Machine-learning estimates, not calculations

orthorhombic Ag2SiO3(010)/rhombohedral SrNiF6(11-20) was studied in ML-r2SCAN+rVV10, where its W_sep equals 0.7 J m⁻².
β-W(111)/trigonal CaZn2P2(0001) was studied in ML-r2SCAN+rVV10 (remark: this method failed a lab check: work of separation), where its W_sep equals 3.5 J m⁻².
Within ML-r2SCAN+rVV10, cubic CaF2(110)/monoclinic Cu2GeSe3(010) is found to have a W_sep of 0.7 J m⁻².
tetragonal MoSi2(110)/trigonal MgI2(0001) was studied in ML-r2SCAN+rVV10 (remark: this method failed a lab check: work of separation), where its W_sep equals 0.4 J m⁻².
Within ML-r2SCAN+rVV10, cubic ZrIr3(110)/tetragonal CuAu(001) is found to have a W_sep of 4.6 J m⁻².
Within ML-r2SCAN+rVV10, Fd-3m MgCu2(110) on Pm-3m Ca3SnO(110) (remark: this method failed a lab check: work of separation) is found to have a W_sep of 1.8 J m⁻².
tetragonal Ti4O5(001)/cubic Na2S(110) was studied in ML-r2SCAN+rVV10 (remark: this method failed a lab check: work of separation), where its W_sep equals 0.9 J m⁻².
Within ML-r2SCAN+rVV10, cubic Fe(110)/pyrite-type CuS2(100) is found to have a W_sep of 2.8 J m⁻².
Within ML-r2SCAN+rVV10, hexagonal Ru(10-11)/hexagonal SrTa4O11(10-12) (remark: this method failed a lab check: work of separation) is found to have a W_sep of 1.7 J m⁻².
Within ML-r2SCAN+rVV10, orthorhombic AlInN2(110) [wurtzite (10-10)]/tetragonal SrMoO4(101) is found to have a W_sep of 1.1 J m⁻².
tetragonal Zr3Te(101)/rhombohedral AgScO2(0001) was studied in ML-r2SCAN+rVV10 (remark: this method failed a lab check: work of separation), where its W_sep equals 3.2 J m⁻².
trigonal Ta2C(01-11)/δ-Ni2Si(100) was studied in ML-r2SCAN+rVV10, where its W_sep equals 4 J m⁻².
Within ML-r2SCAN+rVV10, cubic LuMg(110)/rhombohedral Ni3C(01-12) is found to have a W_sep of 4.1 J m⁻².
Na(110) on top of TiAl-terminated antiperovskite-type Ti3AlN(111) was studied in ML-r2SCAN+rVV10 (remark: this method has passed no lab check, and failed one on pairs that react), where its W_sep equals 1.2 J m⁻².
Within ML-r2SCAN+rVV10, P-421m BaS3(001) on F-43m SiC(100) is found to have a W_sep of 2.9 J m⁻².
Within ML-r2SCAN+rVV10, tetragonal K2MgH4(001)/tetragonal TmOI(001) is found to have a W_sep of 0.2 J m⁻².
tetragonal Cu2ZnSiTe4(103)/SiC(111)A [F-43m] was studied in ML-r2SCAN+rVV10, where its W_sep equals 1.9 J m⁻².
I4/mcm Cr5B3(001) on I41/amd TiO2(112) was studied in ML-r2SCAN+rVV10 (remark: this method failed a lab check: work of separation), where its W_sep equals 2.9 J m⁻².
Within ML-r2SCAN+rVV10, monoclinic Pd7Se2(001)/orthorhombic IrGe(001) is found to have a W_sep of 2.8 J m⁻².
tetragonal W5Si3(110)/cubic SrO(100) was studied in ML-r2SCAN+rVV10 (remark: this method failed a lab check: work of separation), where its W_sep equals 1.1 J m⁻².
Within ML-r2SCAN+rVV10, orthorhombic Zr3AlN(001)/hexagonal TaB2(10-11) is found to have a W_sep of 3.2 J m⁻².
Fm-3m Au(100) on P6/mmm AlB2(10-11) was studied in ML-r2SCAN+rVV10, where its W_sep equals 2.4 J m⁻².
P63/mmc Re(10-11) on Fddd TiSi2(010) was studied in ML-r2SCAN+rVV10, where its W_sep equals 4.7 J m⁻².
Pd(111) on top of rock salt-type KBr(001) was studied in ML-r2SCAN+rVV10 (remark: this method failed a lab check: a work of adhesion's change between two substrates), where its W_sep equals 0.6 J m⁻².